Formula  Symmetry  Case  Theory  Remark  Result
CaZnF4  Cmc21  -  ML-r²SCAN+U  -  enthalpy of formation -3.40 eV/atom
Mg6ZrS8  Fm-3m  at a temperature of 300 K  ML-DFT-r2SCAN  -  isotope-pure lattice thermal conductivity (LTC) 3.6 W m-1 K-1
LaMg5Al11N2  C2/m  -  ML-DFT-r2SCAN  -  enthalpy of formation -0.32 eV/atom
crystalline V3MoN4 on amorphous ZrO2  -  -  ML-DFT-r2SCAN  a learned potential made the glass; this method failed a lab check  effective work function of the metal on the dielectric 3.83 eV
In0.5Al0.125Ga0.375As/In0.625Al0.1875Ga0.1875As0.5Sb0.5 heterojunction, (001) orientation, at the in-plane lattice constant of In0.625Al0.375As  -  -  ML-HSE06+SOC  this method failed a lab check  valence band step from the second layer to the first layer -0.51 eV
Na2MgGe2S6  Cc  -  ML-DFT-r2SCAN  -  electronic contribution to the dielectric constant 4.15
B0.6Hf0.25Zn0.15O1.55 glass  -  -  ML-r²SCAN+rVV10  a learned potential made the glass  Young's modulus 77 GPa
Be8BCl3F16  Imm2  (110) surface, from the bulk band edges  ML-DFT-HSE06  -  VBM depth below vacuum 9.39 eV
Li2GaBiS4  I-4  -  ML-DFT-r2SCAN  -  enthalpy of formation -0.96 eV/atom
Ti7Al6  R-3m  (01-15) surface  ML-DFT-r2SCAN  -  specific surface energy 1.91 J/m²
La3Co7Zn2  R-3m  -  ML-DFT-r2SCAN  -  predicted energy band gap 0.00 eV
Ba4Ca9Mg2Pt3  P-42m  -  ML-DFT-r2SCAN  -  unscreened plasma frequency 1.84 eV
HgBeSe2  P3121  -  ML-r²SCAN+rVV10  -  shear modulus 30.1 GPa
Ba3Ca2O7  I4/mmm  -  ML-r²SCAN+U  -  B_0 80 GPa
CaMgInF7  P21/c  -  ML-PBEsol+U  -  electronic contribution to the dielectric constant 2.18
SrF2(111) covered by Sb(0001)  -  -  ML-r²SCAN+rVV10  this method failed a lab check  W_sep 0.21 J/m²
RuMgI5  P21  (001) surface  ML-DFT-r2SCAN  -  VBM depth below vacuum 5.93 eV
Imma Zn2SnO4(001) [spinel (100)] on R-3c Cr2O3(0001)  -  -  ML-r²SCAN+rVV10 with HSE06 band edges  -  valence band step from the substrate to the film -0.35 eV
Ta0.87Zr0.1B0.03O2.42 glass  -  -  ML-DFT-r2SCAN  a learned potential made the glass  static k value 19.0
CsNaCuAs  P21/m  neutral Cs vacancy, Cs-rich  ML-r²SCAN+rVV10  -  E_f 1.59 eV
Fe(110)/ML MoS2 contact  -  -  ML-r²SCAN+rVV10  -  ideal work of separation (unrelaxed) 1.63 J/m²
Mg8Zn2CdSe8S3  C2/m  at a temperature of 300 K  ML-r²SCAN+rVV10  -  isotope-pure lattice thermal conductivity (LTC) 2.80 W m-1 K-1
As7H9FO3  P212121  -  ML-r²SCAN+rVV10  -  enthalpy of formation -0.52 eV/atom
Sn6PtAl  Pm-3  -  ML-DFT-r2SCAN  -  shear modulus 19.8 GPa
amorphous Al52Ba34Si9B5 oxide  -  -  ML-r²SCAN+rVV10  a learned potential made the glass  formation energy per atom -3.20 eV/atom
Sc8TcSi7O28  Cm  neutral Tc monovacancy, technetium chemical potential at its upper limit  ML-DFT-r2SCAN  -  E_f 8.36 eV
La2Ga  Pnma  (1 0 0) face  ML-BEEF-vdW, on RPBE's structures  -  CO adsorption energy (BEEF-vdW) -2.24 eV
Ba3Si9Sn11Au3Se3  R-3  -  ML-DFT-r2SCAN  -  ρ(300 K) 117 uOhm cm
Fe2NdSb  P63/mmc  (11-24) face  ML-DFT-r2SCAN  -  workfunction 3.50 eV
V(110) on KMgF3(110) (cubic perovskite structure)  -  -  ML-r²SCAN+rVV10 with HSE06 band edges  -  n-type Schottky barrier 2.81 eV
La3GaOS5  Pnma  (2 1 0) face, from the bulk band edges  ML-DFT-r2SCAN  -  VBM depth below vacuum 5.66 eV
Fm-3m KBr(100) grown on F-43m GaN(100)  -  -  ML-r²SCAN+rVV10 with HSE06 band edges  -  valence band step from the substrate to the film -2.19 eV